ML-r²SCAN with HSE06 band edges predicts that the AlN (000-1)/IrSn2 interface (remark: this method failed a lab check) has a Schottky barrier height for electrons of 3.21 eV.
ML-RPBE gives the (0001) surface of AgY2Te4 (R-3m) a RPBE Ead(COOH) of 0.21 eV.
an ML model of a dielectric-dependent hybrid+SOC predicts that a β-Al1.25In0.5Ga0.25O3/β-Al0.25In0.25Ga1.5O3 heterostructure, strained to β-Ga2O3 (010) (remark: this method failed a lab check) has a valence-band offset (β-Al1.25In0.5Ga0.25O3 minus β-Al0.25In0.25Ga1.5O3) of -0.16 eV.
ML-r²SCAN+rVV10 predicts that Cs2 K1 P2 Sc1 (Ibam, no. 72) (at T = 300 K) has an isotopically pure lattice thermal conductivity of 1.20 W/(m·K).
ML-r²SCAN+rVV10 gives Rh(111) on LaAlO3(10−10) (rhombohedral perovskite structure) (remark: this method failed a lab check) a separation work of 1.25 J m⁻².
ML-DFT-r2SCAN gives Ta/Sc site exchange in O4 Sc1 Ta1 (P2/c, no. 13) (charge: 0) an E_f (close antisite pair) of 1.16 eV.
ML-DFT-r2SCAN predicts that a solid solution of chromium in copper at a temperature of 450 K has a Gibbs free energy of grain boundary segregation of -0.31 eV.
ML-DFT-HSE06 predicts that Ba3Al2(SO4)(ORb)2F8·2H2O (C2/c, no. 15) has an estimated band-gap energy of 7.45 eV.
ML-RPBE predicts that C4 Ti1 W3(100) (Pm-3m, no. 221) has a DFT (RPBE) adsorption energy for O* of -0.11 eV.
ML-r²SCAN+rVV10 with HSE06 band edges gives the ZrN (100)/1L WSi2N4 contact (remark: this method failed a lab check) a Schottky barrier height for electrons of -0.05 eV.
ML-r²SCAN+rVV10 gives ordered GaAs0.8P0.2 (P2_1, no. 4) a CBM effective mass of 0.101 m_e.
ML-DFT-r2SCAN gives InGaAl8Bi2Sb8 (P-1) (temperature: 300) an isotope-pure κph at T = 300 K, averaged over directions (BTE, r2SCAN) of 12.1 W/(m·K).